Values estimated by a neural network (not simulated directly)

Within ML-r2SCAN+rVV10, monolayer SnS2 on 1T-TaS2 is found to have a work of separation without relaxation of 0.23 J m-2.
Within ML-r2SCAN+rVV10, monolayer GeSe on NiAl(110) is found to have a work of separation without relaxation of 1.50 J m-2.
Zr(10$\bar{1}$0)/single-layer WSSe (Se side down) was studied in ML-r2SCAN+rVV10, where its work of separation without relaxation equals 1.44 J m-2.
Within ML-r2SCAN+rVV10, Hf(0001)/single-layer SnSe$_{2}$ is found to have a work of separation without relaxation of 6.79 J m-2.
As(01$\bar{1}$2)/single-layer PdS$_{2}$ was studied in ML-r2SCAN+rVV10, where its work of separation without relaxation equals 0.34 J m-2.
Within ML-r2SCAN+rVV10, AuIn$_{2}$(111)/single-layer SnO is found to have a work of separation without relaxation of 0.44 J m-2.
Within ML-r2SCAN+rVV10, TaN(100)/single-layer HfSe$_{2}$ is found to have a work of separation without relaxation of 1.52 J m-2.
Within ML-r2SCAN+rVV10, monolayer GaTe on graphite is found to have a work of separation without relaxation of 0.26 J m-2.
Ta(111)/single-layer GaS was studied in ML-r2SCAN+rVV10, where its work of separation without relaxation equals 5.84 J m-2.
monolayer WSi2N4 on Ga(010) was studied in ML-r2SCAN+rVV10, where its work of separation without relaxation equals 0.26 J m-2.
Au(110)/single-layer WSi$_{2}$N$_{4}$ was studied in ML-r2SCAN+rVV10, where its work of separation without relaxation equals 0.51 J m-2.
Within ML-r2SCAN+rVV10, Os(0001)/single-layer PtSe$_{2}$ is found to have a work of separation without relaxation of 1.75 J m-2.
Zn(10$\bar{1}$0)/single-layer MoSe$_{2}$ was studied in ML-r2SCAN+rVV10, where its work of separation without relaxation equals 0.43 J m-2.
Within ML-r2SCAN+rVV10, Bi(01$\bar{1}$2)/single-layer Bi$_{2}$Te$_{3}$ is found to have a work of separation without relaxation of 0.35 J m-2.
Zn(10$\bar{1}$0)/single-layer PbI$_{2}$ was studied in ML-r2SCAN+rVV10, where its work of separation without relaxation equals 0.25 J m-2.
Within ML-r2SCAN+rVV10, Pd(100)/single-layer α-In$_{2}$Se$_{3}$ (octahedral In down) is found to have a work of separation without relaxation of 2.12 J m-2.
Within ML-r2SCAN+rVV10, Pb(100)/single-layer SnSe is found to have a work of separation without relaxation of 0.48 J m-2.
Nb$_{2}$CS$_{2}$/single-layer antimonene was studied in ML-r2SCAN+rVV10, where its work of separation without relaxation equals 0.30 J m-2.
Zr(0001)/single-layer PtTe$_{2}$ was studied in ML-r2SCAN+rVV10, where its work of separation without relaxation equals 2.17 J m-2.
Ag(100)/single-layer PbI$_{2}$ was studied in ML-r2SCAN+rVV10, where its work of separation without relaxation equals 0.40 J m-2.
PdBi$_{2}$/single-layer HfS$_{2}$ was studied in ML-r2SCAN+rVV10, where its work of separation without relaxation equals 0.41 J m-2.
monolayer WS2 on HfTe2 was studied in ML-r2SCAN+rVV10, where its work of separation without relaxation equals 0.26 J m-2.
Within ML-r2SCAN+rVV10, Ru(10$\bar{1}$0)/single-layer Sb$_{2}$Te$_{3}$ is found to have a work of separation without relaxation of 3.45 J m-2.
Zn(10$\bar{1}$0)/single-layer arsenene was studied in ML-r2SCAN+rVV10, where its work of separation without relaxation equals 0.41 J m-2.